Neural-network predictions for known or invented materials (not first-principles results):

ML-r2SCAN+rVV10 run on a-Ta0.86Si0.09Al0.05O1.81N0.4 (remark: a learned potential made the glass) finished: modulus of elasticity = 109 GPa
ML-r2SCAN+U run on Na2VU2(C2O4)6·4H2O (P-1) finished: effective mass (holes) = 19.5 m₀
ML-r2SCAN+U run on PdCrGeSe6 (P42nm) finished: bulk modulus = 70 GPa
ML-r²SCAN run on SrZnGeS4 (I222) finished: bulk modulus = 38.3 GPa
ML-r2SCAN+rVV10 run on KMg4AsP2 (P4/mmm) finished: effective mass (holes) = 0.99 m₀
ML-r²SCAN run on Mg2Si2As3P (C2) finished: electronic dielectric permittivity ε_el (r2SCAN meta-GGA) = 8.5
ML-r2SCAN+rVV10 run on BaIn2Se2O2 (Cccm), (011) surface finished: ionization energy = 5.84 eV
ML-r²SCAN run on TiCr3B8 (R3m) finished: Drude plasma frequency calculated with r2SCAN = 2.33 eV
ML-HSE06+SOC run on interface of MgS0.75Se0.125Te0.125 with ZnSTe (Te fraction 0.5625) (substrate: GaAs(001)) (remark: this method failed a lab check) finished: VBO (MgS0.75Se0.125Te0.125 − ZnS0.4375Te0.5625) = -1.17 eV
ML-HSE06+SOC run on interface of ZnSTe (Te fraction 0.625) with InAlP (In fraction 0.875) (substrate: InP(110)) (remark: this method failed a lab check) finished: CBO (In0.875Al0.125P − ZnS0.375Te0.625) = -0.39 eV
ML-r2SCAN+rVV10 run on cubic YZn (110)/monoclinic InTaO4 (010) interface (remark: this method failed a lab check) finished: work of separation (WoS) = 2.48 J m-2
ML-r²SCAN run on A15 Cr, single molybdenum impurity atom finished: enthalpy of solution from the pure element = 0.77 eV
ML-r2SCAN with HSE06 band edges run on HfGa2/diamond (001) interface (remark: this method failed a lab check) finished: electron Schottky barrier = 3.91 eV
ML-r²SCAN run on Li3Hf3Ga15C2 (P4/nmm) finished: shear modulus = 58 GPa
ML-r²SCAN run on La5Co3 (I4/mcm) finished: electron-phonon resistivity at 300 K = 197 uOhm cm
ML-r2SCAN+rVV10 run on a-SiO2–P2O5–TiO2 (52.5 mol% SiO2, 25 mol% P2O5, 22.5 mol% TiO2) (remark: a learned potential made the glass) finished: modulus of elasticity = 62 GPa